Surrogate-model predictions (not simulated directly)

amorphous B0.7Dy0.3O1.5 gate dielectric on single-layer MoS2; ML-r2SCAN with hybrid band edges (remark: a learned potential made the glass; this method failed a lab check; 4f levels left out); conduction band offset Ec(B0.7Dy0.3O1.5) − Ec(MoS2): 3.23 eV
amorphous Sr0.6B0.4O0.73N0.31 gate dielectric on 4H-SiC; ML-r2SCAN with hybrid band edges (remark: a learned potential made the glass; this method failed a lab check); conduction band offset Ec(Sr0.6B0.4O0.73N0.31) − Ec(4H-SiC): -0.05 eV
amorphous Al0.6Pr0.4O1.5 on GaSb; ML-r2SCAN with hybrid band edges (remark: a learned potential made the glass; this method failed a lab check; 4f levels left out); conduction band offset Ec(Al0.6Pr0.4O1.5) − Ec(GaSb): 2.40 eV
amorphous LaTbO3 gate dielectric on single-layer WS2; ML-r2SCAN with hybrid band edges (remark: a learned potential made the glass; this method failed a lab check; 4f levels left out); conduction band offset Ec(LaTbO3) − Ec(WS2): 3.27 eV
amorphous Si0.8Al0.2O1.63N0.18 gate dielectric on GaN; ML-r2SCAN with hybrid band edges (remark: a learned potential made the glass; this method failed a lab check); conduction band offset Ec(Si0.8Al0.2O1.63N0.18) − Ec(GaN): 3.79 eV
amorphous Zr0.9P0.1O1.95 on 4H-SiC; ML-r2SCAN with hybrid band edges (remark: a learned potential made the glass; this method failed a lab check); conduction band offset Ec(Zr0.9P0.1O1.95) − Ec(4H-SiC): 0.55 eV
amorphous Nd0.8La0.2O1.5 gate dielectric on single-layer WSe2; ML-r2SCAN with hybrid band edges (remark: a learned potential made the glass; this method failed a lab check; 4f levels left out); conduction band offset Ec(Nd0.8La0.2O1.5) − Ec(WSe2): 2.85 eV
amorphous LaInO3 gate dielectric on GaN; ML-r2SCAN with hybrid band edges (remark: a learned potential made the glass; this method failed a lab check); conduction band offset Ec(LaInO3) − Ec(GaN): -0.18 eV
amorphous Zr0.7Ta0.3O2.15 gate dielectric on single-layer MoS2; ML-r2SCAN with hybrid band edges (remark: a learned potential made the glass; this method failed a lab check); conduction band offset Ec(Zr0.7Ta0.3O2.15) − Ec(MoS2): 1.56 eV
amorphous Hf0.7Sc0.3O1.85 on GaAs; ML-r2SCAN with hybrid band edges (remark: a learned potential made the glass; this method failed a lab check); conduction band offset Ec(Hf0.7Sc0.3O1.85) − Ec(GaAs): 2.08 eV
amorphous P0.9B0.1O2.4 gate dielectric on GaAs; ML-r2SCAN with hybrid band edges (remark: a learned potential made the glass; this method failed a lab check); conduction band offset Ec(P0.9B0.1O2.4) − Ec(GaAs): 4.00 eV
amorphous LaNbO4 gate dielectric on GaN; ML-r2SCAN with hybrid band edges (remark: a learned potential made the glass; this method failed a lab check); conduction band offset Ec(LaNbO4) − Ec(GaN): 1.39 eV
amorphous Si0.7Ge0.3O1.7 gate dielectric on GaN; ML-r2SCAN with hybrid band edges (remark: a learned potential made the glass; this method failed a lab check); conduction band offset Ec(Si0.7Ge0.3O1.7) − Ec(GaN): 2.76 eV
amorphous Nb0.8Sc0.2O2.3 gate dielectric on Si; ML-r2SCAN with hybrid band edges (remark: a learned potential made the glass; this method failed a lab check); conduction band offset Ec(Nb0.8Sc0.2O2.3) − Ec(Si): 0.31 eV
amorphous Al0.7La0.3O0.91N0.39 on GaN; ML-r2SCAN with hybrid band edges (remark: a learned potential made the glass; this method failed a lab check); conduction band offset Ec(Al0.7La0.3O0.91N0.39) − Ec(GaN): 1.67 eV
amorphous Hf0.7Ti0.3O1.45N0.36 on GaN; ML-r2SCAN with hybrid band edges (remark: a learned potential made the glass; this method failed a lab check); conduction band offset Ec(Hf0.7Ti0.3O1.45N0.36) − Ec(GaN): 0.80 eV